Estimated by a model fitted to DFT

ML-estimated HSE06 run on InGaZnO4 in P2/m, Lu on the In site paired with substitutional Sn on the Ga sublattice, an ordered alloy finished: association energy for Lu_In(0) + Sn_Ga(+1) → Lu_In–Sn_Ga(+1) = 0.04 eV
ML-HSE06 run on bulk 2H-WSe2, nearest-neighbor pair of a Li_i interstitial and Mo at a W site finished: neutral complex dissociation energy = -0.12 eV